Estimates from a network trained on simulations for known or invented materials

Q: What does ML-HSE06 with spin–orbit coupling give for the interface of AlSb with Al₀.₇₅Ga₀.₂₅As₀.₈₇₅P₀.₁₂₅, pseudomorphic on InP(110) (remark: this method failed a lab check)?
A: The barrier height for electrons going from AlSb to Al₀.₇₅Ga₀.₂₅As₀.₈₇₅P₀.₁₂₅ is -0.03 eV.

Task: estimate the ML-HSE06 with spin–orbit coupling result for the interface of InAlAs (In content 68.75%) with Al₀.₇₅Ga₀.₂₅As₀.₃₇₅Sb₀.₆₂₅, pseudomorphic on GaAs(001) (remark: this method failed a lab check).
Answer: barrier height for electrons going from In₀.₆₈₇₅Al₀.₃₁₂₅As to Al₀.₇₅Ga₀.₂₅As₀.₃₇₅Sb₀.₆₂₅ 0.30 eV

Q: What does ML-HSE06 with spin–orbit coupling give for InP/In0.1875Al0.8125As0.75Sb0.25 on InP(001) (remark: this method failed a lab check)?
A: The barrier height for electrons going from InP to In₀.₁₈₇₅Al₀.₈₁₂₅As₀.₇₅Sb₀.₂₅ is 0.62 eV.

Task: estimate the ML-HSE06 with spin–orbit coupling result for the interface of AlAsP (P content 81.25%) with In₀.₂₅Al₀.₆₂₅Ga₀.₁₂₅As, pseudomorphic on GaP(001) (remark: this method failed a lab check).
Answer: barrier height for electrons going from AlAs₀.₁₈₇₅P₀.₈₁₂₅ to In₀.₂₅Al₀.₆₂₅Ga₀.₁₂₅As 0.19 eV

Task: estimate the ML-HSE06 with spin–orbit coupling result for AlSb/AlAs on GaSb(001) (remark: this method failed a lab check).
Answer: barrier height for electrons going from AlSb to AlAs -0.65 eV

Q: What does ML-HSE06 with spin–orbit coupling give for the interface of In₀.₉₃₇₅Ga₀.₀₆₂₅As₀.₅₆₂₅P₀.₄₃₇₅ with GaAsP (P content 50%), pseudomorphic on In₀.₆₂₅Al₀.₃₇₅As(001) (remark: this method failed a lab check)?
A: The barrier height for electrons going from In₀.₉₃₇₅Ga₀.₀₆₂₅As₀.₅₆₂₅P₀.₄₃₇₅ to GaAs₀.₅P₀.₅ is 0.36 eV.

Task: estimate the ML-HSE06 with spin–orbit coupling result for GaSb/In0.3125Al0.6875As on In0.25Ga0.75As(001) (remark: this method failed a lab check).
Answer: barrier height for electrons going from GaSb to In₀.₃₁₂₅Al₀.₆₈₇₅As 0.01 eV

Task: estimate the ML-HSE06 with spin–orbit coupling result for the interface of In₀.₁₈₇₅Al₀.₅₆₂₅Ga₀.₂₅As₀.₈₇₅P₀.₁₂₅ with Al₀.₅Ga₀.₅As₀.₉₃₇₅P₀.₀₆₂₅, pseudomorphic on GaAs(110) (remark: this method failed a lab check).
Answer: barrier height for electrons going from In₀.₁₈₇₅Al₀.₅₆₂₅Ga₀.₂₅As₀.₈₇₅P₀.₁₂₅ to Al₀.₅Ga₀.₅As₀.₉₃₇₅P₀.₀₆₂₅ 0.11 eV

Task: estimate the ML-HSE06 with spin–orbit coupling result for the interface of Si₀.₅₉₃₇₅Ge₀.₂₈₁₂₅Sn₀.₁₂₅ with Si₀.₂₅Ge₀.₆₅₆₂₅Sn₀.₀₉₃₇₅, pseudomorphic on GaAs(001) (remark: this method failed a lab check).
Answer: barrier height for electrons going from Si₀.₅₉₃₇₅Ge₀.₂₈₁₂₅Sn₀.₁₂₅ to Si₀.₂₅Ge₀.₆₅₆₂₅Sn₀.₀₉₃₇₅ 0.21 eV

Task: estimate the ML-HSE06 with spin–orbit coupling result for In0.625Al0.25Ga0.125As0.3125P0.6875/Al0.4375Ga0.5625As0.75Sb0.25 on GaAs(001) (remark: this method failed a lab check).
Answer: barrier height for electrons going from In₀.₆₂₅Al₀.₂₅Ga₀.₁₂₅As₀.₃₁₂₅P₀.₆₈₇₅ to Al₀.₄₃₇₅Ga₀.₅₆₂₅As₀.₇₅Sb₀.₂₅ 0.26 eV

Task: estimate the ML-HSE06 with spin–orbit coupling result for AlAs0.125Sb0.875/Al0.6875Ga0.3125As0.25Sb0.75 on InP(001) (remark: this method failed a lab check).
Answer: barrier height for electrons going from AlAs₀.₁₂₅Sb₀.₈₇₅ to Al₀.₆₈₇₅Ga₀.₃₁₂₅As₀.₂₅Sb₀.₇₅ 0.09 eV

Task: estimate the ML-HSE06 with spin–orbit coupling result for the interface of In₀.₁₈₇₅Al₀.₁₂₅Ga₀.₆₈₇₅P with InGaP (In content 12.5%), pseudomorphic on GaAs(001) (remark: this method failed a lab check).
Answer: barrier height for electrons going from In₀.₁₈₇₅Al₀.₁₂₅Ga₀.₆₈₇₅P to In₀.₁₂₅Ga₀.₈₇₅P -0.03 eV

Q: What does ML-HSE06 with spin–orbit coupling give for the interface of SiSn (Sn content 46.875%) with Ge, pseudomorphic on Si(001) (remark: this method failed a lab check)?
A: The barrier height for electrons going from Si₀.₅₃₁₂₅Sn₀.₄₆₈₇₅ to Ge is 0.36 eV.

Task: estimate the ML-HSE06 with spin–orbit coupling result for In0.1875Ga0.8125P/In0.75Ga0.25P on GaAs(001) (remark: this method failed a lab check).
Answer: barrier height for electrons going from In₀.₁₈₇₅Ga₀.₈₁₂₅P to In₀.₇₅Ga₀.₂₅P -0.26 eV

Task: estimate the ML-HSE06 with spin–orbit coupling result for the interface of InAlAs (In content 62.5%) with GaP, pseudomorphic on GaAs(001) (remark: this method failed a lab check).
Answer: barrier height for electrons going from In₀.₆₂₅Al₀.₃₇₅As to GaP 0.09 eV

Q: What does ML-HSE06 with spin–orbit coupling give for the interface of SiGe (Ge content 53.125%) with SiGe (Ge content 15.625%), pseudomorphic on Si₀.₅Ge₀.₅(110) (remark: this method failed a lab check)?
A: The barrier height for electrons going from Si₀.₄₆₈₇₅Ge₀.₅₃₁₂₅ to Si₀.₈₄₃₇₅Ge₀.₁₅₆₂₅ is -0.23 eV.

Task: estimate the ML-HSE06 with spin–orbit coupling result for the interface of In₀.₃₇₅Ga₀.₆₂₅As₀.₃₁₂₅P₀.₆₈₇₅ with AlGaP (Al content 18.75%), pseudomorphic on GaAs(001) (remark: this method failed a lab check).
Answer: barrier height for electrons going from In₀.₃₇₅Ga₀.₆₂₅As₀.₃₁₂₅P₀.₆₈₇₅ to Al₀.₁₈₇₅Ga₀.₈₁₂₅P -0.06 eV

Task: estimate the ML-HSE06 with spin–orbit coupling result for AlP0.8125Sb0.1875/MgS on InP(001) (remark: this method failed a lab check).
Answer: barrier height for electrons going from AlP₀.₈₁₂₅Sb₀.₁₈₇₅ to MgS 0.66 eV

Task: estimate the ML-HSE06 with spin–orbit coupling result for the interface of InAsP (P content 25%) with CdSe, pseudomorphic on In₀.₅Ga₀.₅Sb(001) (remark: this method failed a lab check).
Answer: barrier height for electrons going from InAs₀.₇₅P₀.₂₅ to CdSe 0.31 eV

Q: What does ML-HSE06 with spin–orbit coupling give for the interface of AlGaAs (Al content 12.5%) with In₀.₃₁₂₅Al₀.₆₈₇₅As₀.₁₈₇₅P₀.₈₁₂₅, pseudomorphic on GaAs(001) (remark: this method failed a lab check)?
A: The barrier height for electrons going from Al₀.₁₂₅Ga₀.₈₇₅As to In₀.₃₁₂₅Al₀.₆₈₇₅As₀.₁₈₇₅P₀.₈₁₂₅ is -0.03 eV.

Task: estimate the ML-HSE06 with spin–orbit coupling result for the interface of Zn₀.₄₃₇₅Cd₀.₁₂₅Mg₀.₄₃₇₅S₀.₁₂₅Se₀.₈₁₂₅Te₀.₀₆₂₅ with AlPSb (Sb content 62.5%), pseudomorphic on InP(001) (remark: this method failed a lab check).
Answer: barrier height for electrons going from Zn₀.₄₃₇₅Cd₀.₁₂₅Mg₀.₄₃₇₅S₀.₁₂₅Se₀.₈₁₂₅Te₀.₀₆₂₅ to AlP₀.₃₇₅Sb₀.₆₂₅ 0.25 eV

Task: estimate the ML-HSE06 with spin–orbit coupling result for the interface of GaAs with AlPSb (Sb content 56.25%), pseudomorphic on InP(110) (remark: this method failed a lab check).
Answer: barrier height for electrons going from GaAs to AlP₀.₄₃₇₅Sb₀.₅₆₂₅ 0.64 eV

Q: What does ML-HSE06 with spin–orbit coupling give for the interface of InGaAs (In content 93.75%) with InAlP (In content 93.75%), pseudomorphic on InP(001) (remark: this method failed a lab check)?
A: The barrier height for electrons going from In₀.₉₃₇₅Ga₀.₀₆₂₅As to In₀.₉₃₇₅Al₀.₀₆₂₅P is 0.56 eV.

Q: What does ML-HSE06 with spin–orbit coupling give for the interface of Al₀.₈₇₅Ga₀.₁₂₅As₀.₉₃₇₅P₀.₀₆₂₅ with Si₀.₆₈₇₅Ge₀.₂₈₁₂₅Sn₀.₀₃₁₂₅, pseudomorphic on Si₀.₅Ge₀.₅(001) (remark: this method failed a lab check)?
A: The barrier height for electrons going from Al₀.₈₇₅Ga₀.₁₂₅As₀.₉₃₇₅P₀.₀₆₂₅ to Si₀.₆₈₇₅Ge₀.₂₈₁₂₅Sn₀.₀₃₁₂₅ is -0.20 eV.